Machine-learning estimates, not calculations

* bulk 2H-MoS2, vacancy of Mo next to interstitial Be: ML-estimated HSE06 E_B (neutral) 3.89 eV
* wurtzite GaN in P63mc, substitutional fluorine on the nitrogen sublattice next to sulfur at a nitrogen site: surrogate HSE06 binding energy (positive if they attract) (between neutral defects) 0.69 eV
* Si2N2O in Cmc21, Zr on Si's site next to Zr on Si's site: ML-predicted HSE06 neutral complex dissociation energy 0.14 eV
* bulk hexagonal BN, P_N substitutional defect in the first coordination shell of the O-on-N substitution: ML-estimated HSE06 fixed-charge binding energy (q = -1) 1.9 eV
* 4H-SiC, Pt_Si-Li_i pair: ML-HSE06 pair binding energy at total charge -2 2.3 eV
* zinc-blende CdTe, Li at a Cd site next to an extra, interstitial H atom: surrogate HSE06 binding energy of the neutral pair 2.15 eV
* diamond, nearest-neighbor pair of substitutional Be on the C sublattice and Be on the C site: surrogate HSE06 binding energy of the -2 complex 1.24 eV
* m-ZrO2, vacancy left by a missing Zr atom and one Mn atom in place of a host Zr atom on neighbouring sites: ML-HSE06 binding energy, neutral complex from neutral partners 0.53 eV
* HfZrO4 in Pc, oxygen substituting for hafnium beside germanium in place of one zirconium atom, an ordered alloy: ML-estimated HSE06 pair binding energy (Ge_Zr(0) + O_Hf(+2) → Ge_Zr–O_Hf(+2)) 0.79 eV
* CuAu-I ordered InGaAs2 in P-4m2, complex of Si in place of one As atom and Ti substituting for Ga, an ordered alloy: ML-predicted HSE06 Fermi-level-dependent binding energy at mid-gap 0.45 eV
* monoclinic HfO2, C on O's site next to interstitial Co: ML-HSE06 energy lowering upon pairing, C_O(-2) + Co_i(0) → C_O–Co_i(-2) 0.64 eV
* ceria (CeO2), Zn substituting for Ce in the first coordination shell of substitutional Sb on the Ce site: ML-predicted HSE06 binding energy (positive if they attract) (Fermi level at mid-gap) 0.59 eV
* α-Al2O3, single Nb atom replacing Al and Cd occupying one Al site on neighbouring sites: ML-estimated HSE06 binding energy of the neutral pair 4.69 eV
* SiGe, ordered as zinc blende (the real alloy is random), interstitial H next to interstitial Mn: ML-predicted HSE06 binding energy at E_F = the valence band's top 0.59 eV
* rutile SnO2 in P42/mnm, Hf_Sn-Y_Sn complex: estimated HSE06 binding energy (positive if they attract) (between neutral defects) 0.36 eV
* cubic Y2O3, Ti substituting for Y with Si occupying one Y site as its nearest neighbour: ML-predicted HSE06 binding energy, neutral complex from neutral partners 0.91 eV